Crystal  Symmetry  Functional  gap to the next-higher conduction band [eV]
Ca3SnSe4  P1  ML-r2SCAN+rVV10  0.47
Y2SiTe5  P21/c  ML-r²SCAN  0.04
KTlHfBr6  P-31c  ML-r2SCAN+rVV10  0.00
Ra2InO3F  I4mm  ML-r²SCAN  1.77